Estimates from a network trained on simulations for materials that may not exist (not calculations):

Si2MoO6 (P1), (1-10) surface
functional: ML-r²SCAN+U
ionization potential: 6.49 eV

monoclinic Y3AlAg4Bi2S11 (C2/m), (110)-oriented surface
functional: ML-r²SCAN+rVV10
ionization potential: 5.55 eV